Output of a DFT surrogate for known or invented materials (not first-principles results)

We ran ML-r²SCAN on Ca3 Co1 K1 O12 Ti3 (space group R-3c, rhombohedral) and found that its isochoric specific heat at 298 K is 0.708 J/(g K). We ran ML-r2SCAN+U on Cu3 Fe2 O12 Sb2 Sr1 (space group Pn-3, cubic) and found that its isochoric specific heat at 298 K is 0.467 J/(g K).